Machine-learning estimates, not calculations

[ML-HSE06] diamond-cubic Ge in Fd-3m, As_Ge-N_i complex: binding energy (positive if they attract) (Fermi level at the conduction band's bottom) = 0.71 eV
[estimated HSE06] α-Al2O3, P_O-V_O pair: binding energy of the pair in charge state +3 = 0.6 eV
[surrogate HSE06] cubic diamond (C), complex of S replacing a C atom and interstitial Mn: binding energy when E_F lies at the conduction band's bottom = 3.25 eV
[surrogate HSE06] cubic Sc2O3 in Ia-3, first-neighbour pair formed by a single Fe interstitial and Sr occupying one Sc site: binding energy at E_F = the conduction band's bottom = 0.09 eV
[ML-predicted HSE06] monoclinic ZrO2, Fe_i interstitial beside a Sr_Zr substitution: binding energy of the -1 complex = 0.74 eV
[ML-predicted HSE06] HfSiO4 in I41/amd, Si substituting for Hf immediately neighbouring a single Cd atom replacing Hf: binding energy (positive if they attract) (Cd_Hf(0) + Si_Hf(+2) → Cd_Hf–Si_Hf(+2)) = 0.6 eV
[estimated HSE06] α-quartz SiO2, Li on the Si site next to Mg on the Si site: binding energy evaluated at the conduction band's bottom = -3.21 eV
[estimated HSE06] wurtzite ZnO, complex of Ti substituting for Zn and a H interstitial: binding energy in the neutral charge state = -0.34 eV
[surrogate HSE06] wurtzite GaN, complex of O at an interstitial site and Fe at a site normally held by Ga at nearest-neighbour separation: binding energy associated with Fe_Ga(0) + O_i(+1) → Fe_Ga–O_i(+1) = 0.45 eV
[surrogate HSE06] rutile GeO2, S substituting for O in the first coordination shell of F at an interstitial site: complex binding energy with E_F at the valence band's top = 2.29 eV
[ML-HSE06] SiGe, ordered as zinc blende (the real alloy is random), As substituting for Si paired with the S-on-Si substitution at nearest-neighbour distance: binding energy (positive if they attract) (As_Si(+1) + S_Si(0) → As_Si–S_Si(+1)) = 0.24 eV
[ML-predicted HSE06] 2H-WSe2 in P63/mmc, Mo-on-W substitution in the first coordination shell of the Ti_W substitutional defect: binding energy (positive if they attract) (Mo_W(0) + Ti_W(-2) → Mo_W–Ti_W(-2)) = -0.19 eV
[ML-estimated HSE06] 3C-SiC in F-43m, vacant Si site beside an As atom occupying a Si site: binding energy when E_F lies at the valence band's top = 0 eV
[ML-HSE06] HfZrO4 in Pc, nearest-neighbor pair of a Li_i interstitial and La at a Hf site, an ordered alloy: binding energy for E_F pinned at mid-gap = 0.24 eV
[surrogate HSE06] zinc-blende GaAs, single C atom replacing As and substitutional Ca on the Ga site on neighbouring sites: binding energy when E_F lies at the valence band's top = -0.04 eV
[ML-HSE06] baddeleyite-type HfO2, B_Hf-Be_Hf pair: reaction energy gain for B_Hf(-2) + Be_Hf(-2) → B_Hf–Be_Hf(-4) = -0.22 eV
[estimated HSE06] beta-Si3N4 in P63/m, Al on Si's site next to interstitial vanadium (V, which isn't a vacancy): binding energy Eb for Al_Si⁻ + vanadiumᵢ²⁺ -> (Al_Si–vanadiumᵢ)⁺ (energy cost of separating the pair) = 1.55 eV
[estimated HSE06] orthorhombic Si2N2O, As on Si's site next to a vacancy of O: binding energy (positive if they attract) (As_Si(-1) + v_O(-1) → As_Si–v_O(-2)) = 1.85 eV
[ML-predicted HSE06] rutile SnO2 in P42/mnm, first-neighbour pair formed by Ga at a site normally held by Sn and the Mg-on-Sn substitution: stabilization energy of the pair in Ga_Sn(0) + Mg_Sn(+1) → Ga_Sn–Mg_Sn(+1) = 0.99 eV
[ML-HSE06] InGaZnO4 in P2/m, Al on Zn's site next to Mg on In's site, an ordered alloy: binding energy (positive if they attract) (Al_Zn(+1) + Mg_In(-1) → Al_Zn–Mg_In(0)) = 0.34 eV
[surrogate HSE06] CuAu-I ordered InGaAs2 in P-4m2, O at a site normally held by As adjacent to a vacancy left by a missing In atom, an ordered alloy: complex binding energy for total charge -1 = 1.46 eV
[estimated HSE06] bixbyite In2O3 in Ia-3, substitutional Ti on the In site and a single Mn interstitial on neighbouring sites: energy released by the reaction Ti_In(+1) + Mn_i(+2) → Ti_In–Mn_i(+3) = -0.49 eV
[ML-estimated HSE06] rutile TiO2, complex of interstitial Co and F on the O sublattice at nearest-neighbour separation: binding energy (positive if they attract) (F_O(0) + Co_i(0) → F_O–Co_i(0)) = 0.14 eV
[ML-estimated HSE06] B1 MgO, B on Mg's site next to K on Mg's site: binding energy (attraction positive) for B_Mg(+1) + K_Mg(0) → B_Mg–K_Mg(+1) = 1.28 eV
[surrogate HSE06] bulk 2H-WS2, Sb substituting for W next to a F interstitial: binding energy, neutral complex from neutral partners = -0.19 eV
[surrogate HSE06] diamond cubic Si in Fd-3m, substitutional Cr on the Si site with a single Mn interstitial as its nearest neighbour: binding energy with the Fermi level at the valence band's top = 0.05 eV
[estimated HSE06] zinc-blende InP, Mn on In's site next to Si on In's site: binding energy (attraction positive) for Mn_In(0) + Si_In(+1) → Mn_In–Si_In(+1) = 0.05 eV
[ML-HSE06] cubic BN, Se_N substitutional defect and the O interstitial side by side: binding energy (positive if they attract) (Se_N(+1) + O_i(-2) → Se_N–O_i(-1)) = 2.29 eV
[ML-estimated HSE06] bulk 2H-MoS2, complex of Zn substituting for Mo and one P atom in place of a host S atom at nearest-neighbour separation: charge-neutral pair binding energy = 1.12 eV
[surrogate HSE06] wurtzite AlN in P63mc, manganese in place of one aluminum atom beside substitutional lithium on the aluminum sublattice: association energy for Li_Al(-1) + Mn_Al(+1) → Li_Al–Mn_Al(0) = 1.38 eV
[estimated HSE06] zinc-blende ZnSe, Sn_Zn-C_i pair: fixed-charge binding energy (q = 0) = 1.04 eV
[ML-predicted HSE06] hexagonal La2O3, Ti occupying one La site and substitutional Fe on the La site on neighbouring sites: binding energy (positive if they attract) (between neutral defects) = 1.44 eV